ML estimates for real and hypothetical materials.

Calculations on Ag3Ir2Rh18Au6Se [P-3m1] with ML-r2SCAN yield an unscreened Drude plasma energy of 4.77 eV.
Calculations on SrGaSiAg3Te6 [I222] with ML-r2SCAN+rVV10 yield an unscreened Drude plasma energy of 1.22 eV.
With ML-r2SCAN, we obtain for Ca2Pt3Fe [R-3m] an unscreened Drude plasma energy of 3.66 eV.
Calculations on Co2MoPt8 [P4/mmm] with ML-r2SCAN yield an unscreened Drude plasma energy of 3.83 eV.
With ML-r2SCAN+rVV10, we obtain for Mo6Mn6P7 [P2_1/m] an unscreened Drude plasma energy of 1.84 eV.
Calculations on ZrCrGaNi3Pt3 [C2/m] with ML-r2SCAN yield an unscreened Drude plasma energy of 2.67 eV.
With ML-r2SCAN, we obtain for Fe2PdAu [Fm-3m] an unscreened Drude plasma energy of 6.78 eV.
Calculations on Zr4Ga2Fe10BN3 [Pca2_1] with ML-r2SCAN yield an unscreened Drude plasma energy of 1.83 eV.
Calculations on Ag3Au8In2 [Cmmm] with ML-r2SCAN yield an unscreened Drude plasma energy of 6.66 eV.
Calculations on Cu2ZnSi [P2_1/m] with ML-r2SCAN yield an unscreened Drude plasma energy of 6.07 eV.
Calculations on MoFe4Ni [F-43m] with ML-r2SCAN yield an unscreened Drude plasma energy of 3.42 eV.
Calculations on Sc2La2V [C2/c] with ML-r2SCAN yield an unscreened Drude plasma energy of 2.00 eV.